Machine-learning estimates, not calculations

- β-Si3N4, nearest-neighbour configuration of a vacant N site and an empty N lattice site: ML-estimated HSE06 (remark: shallow levels aren't counted) location of ε(-1/-2) above the valence band edge 3.48 eV
- h-BN, O substituting for N adjacent to Se substituting for N: ML-predicted HSE06 (remark: shallow levels aren't counted) thermodynamic +2/+1 level above the valence band 3.44 eV
- zinc-blende InP (F-43m), Ag at an In site next to Be substituting for In: ML-HSE06 (remark: shallow levels aren't counted) 0/-1 level relative to the VBM 0.14 eV
- diamond (C), complex of a N atom occupying a C site and Si in place of one C atom: estimated HSE06 complex binding energy for total charge 0 1 eV
- wurtzite AlN, N monovacancy immediately neighbouring Sn at a site normally held by Al: ML-estimated HSE06 binding energy for E_F pinned at the conduction band's bottom 2.97 eV
- zinc-blende ZnSe, Sn(Zn) diffusing via V(Zn) [-2]: ML-predicted r2SCAN kinetic barrier to long-range diffusion 1.57 eV
- polar orthorhombic HfO2, one Mn atom in an interstitial position and the Mg_Hf substitutional defect on neighbouring sites: ML-HSE06 binding energy for Mg_Hf(-2) + Mn_i(+2) → Mg_Hf–Mn_i(0) 1.64 eV
- baddeleyite (ZrO2), one Ge atom in place of a host Zr atom directly beside the Zn-on-Zr substitution: estimated HSE06 equilibrium binding energy at the conduction band's bottom -0.3 eV
- ZrSiO4 (I41/amd), Ga on Zr's site next to Lu on Si's site: ML-HSE06 (remark: shallow levels aren't counted) transition level for +1/0 relative to the VBM 0.41 eV
- alpha-Al2O3 (R-3c), nearest-neighbor pair of Ge substituting for Al and Br at an O site: ML-estimated HSE06 binding energy of the -2 complex 1.85 eV
- Hf0.5Zr0.5O2 in hafnia's polar orthorhombic form, with Hf and Zr in alternate (001) planes, Ti atom occupying a Hf site beside Sb replacing a Zr atom: ML-HSE06 neutral binding energy 0.87 eV
- diamond-cubic Ge (Fd-3m), B_Ge-F_i pair: ML-estimated HSE06 energy gain upon B_Ge(-1) + F_i(-1) → B_Ge–F_i(-2) -0.2 eV
- tetragonal SrTiO3, Ni atom at an interstitial site [+2]: ML-estimated r2SCAN migration barrier 1.97 eV
- α-quartz SiO2, complex of phosphorus on the oxygen site and interstitial lithium: ML-HSE06 binding energy (positive if they attract) (P_O(+1) + Li_i(+1) → P_O–Li_i(+2)) -0.95 eV
- zinc-blende GaP, Zn on Ga's site next to interstitial Cl: ML-HSE06 (remark: shallow levels aren't counted) transition level above valence band (-1/-2) 1.61 eV
- diamond cubic Si (Fd-3m), Au on Si's site next to interstitial Co: ML-HSE06 binding energy (positive if they attract) (Au_Si(-1) + Co_i(0) → Au_Si–Co_i(-1)) 1.36 eV
- A-type La2O3, C_O-Sn_La complex: estimated HSE06 association energy for C_O(+4) + Sn_La(+1) → C_O–Sn_La(+5) 1.19 eV
- wurtzite GaN, nearest-neighbour configuration of the Se-on-N substitution and a single Zn atom replacing Ga: surrogate HSE06 energy released by the reaction Se_N(+1) + Zn_Ga(0) → Se_N–Zn_Ga(+1) 0.5 eV
- ZnTe (F-43m), migration of interstitial Be, zinc-blende, charge 0: ML-predicted HSE06 migration barrier 0.69 eV
- 4H-SiC, P at a site normally held by C and one Sn atom in place of a host C atom side by side: surrogate HSE06 binding energy for all-neutral constituents -0.23 eV
- rutile GeO2, interstitial vanadium next to interstitial Na: ML-HSE06 (remark: shallow levels aren't counted) transition level above valence band (+4/+3) 1.59 eV
- cubic Y2O3 (Ia-3), Cu_Y-W_Y pair: ML-predicted HSE06 binding energy for Cu_Y(-2) + W_Y(0) → Cu_Y–W_Y(-2) 0.51 eV
- CaF2, diffusing As interstitials, q = +5, fluorite-type: surrogate r2SCAN migration barrier 2.72 eV
- InGaAs2 (P-4m2), Fe on interstitial sites carrying total charge +3, ordered zinc-blende: estimated r2SCAN diffusion barrier 0.76 eV